PbFeDy has an ML-estimated melting temperature of 1228 kelvin.
Recall: the ML-estimated melting point of FeP₃ (space group Pm3̄m) is 1400 K.
At ambient conditions the ML-estimated T_m of Zn₂Co is 1129 kelvin.
Likewise, Au5HfRb possesses an ML-estimated melting point of 1585 kelvin.